Lu(0001) [P6₃/mmc]/Mg₂NF(001) [I4₁/amd] interface
functional: ML-r2SCAN+rVV10 with HSE06 band edges
remark: this method failed a lab check
barrier height Φ_Bn: 0.81 eV